Estimated by a model fitted to DFT

* ScB$_2$(11$\bar{2}$0) (P6/mmm)/FePt(001) (P4/mmm) junction: estimated r2SCAN+rVV10 separation work 4.2 J/m^2
* RuB$_2$(210)–AgMg(110) interface: estimated r2SCAN+rVV10 (remark: this method has passed no lab check, and failed one on pairs that react) ideal work of separation (W$_{sep}$) 2.58 J/m^2
* HfC(100) (Fm$\bar{3}$m)/Ta(111) (Im$\bar{3}$m) junction: estimated r2SCAN+rVV10 separation work 3.63 J/m^2
* Li$_2$AgSb(110) (F$\bar{4}$3m)/SiC$_2$N$_4$(110) (Pn$\bar{3}$m) junction: estimated r2SCAN+rVV10 separation work 0.79 J/m^2
* Fm-3m DyH2(110) on P-6m2 WC(10-11): estimated r2SCAN+rVV10 separation work 2.78 J/m^2
* PtSn(10$\bar{1}$0) (P6$_3$/mmc)/Cu$_2$S(100) (P4$_3$2$_1$2) junction: estimated r2SCAN+rVV10 (remark: this method failed a lab check: work of separation) separation work 1.06 J/m^2
* Hf(10$\bar{1}$1) (P6$_3$/mmc)/Co(0001) (P6$_3$/mmc) junction: estimated r2SCAN+rVV10 separation work 4.39 J/m^2
* YB$_2$(10$\bar{1}$1)–Sb(0001) interface: estimated r2SCAN+rVV10 (remark: this method has passed no lab check, and failed one on pairs that react) ideal work of separation (W$_{sep}$) 1.2 J/m^2
* BaNbO$_3$(111) (Pm$\bar{3}$m)/Ta$_2$C(01$\bar{1}$1) (P$\bar{3}$m1) junction: estimated r2SCAN+rVV10 separation work 2.57 J/m^2
* PdCu$_3$(110) (Pm$\bar{3}$m)/NaAlF$_4$(010) (Cmcm) junction: estimated r2SCAN+rVV10 (remark: this method failed a lab check: work of separation) separation work 0.53 J/m^2
* Sr-ended SrHfO$_3$(010)–RuAl(110) interface: estimated r2SCAN+rVV10 (remark: this method failed a lab check: a work of adhesion's change between two substrates) ideal work of separation (W$_{sep}$) 0.95 J/m^2
* Pt$_3$Si(110) (C2/m)/BaSiO$_3$(001) (P2$_1$2$_1$2$_1$) junction: estimated r2SCAN+rVV10 (remark: this method failed a lab check: work of separation) separation work 1.22 J/m^2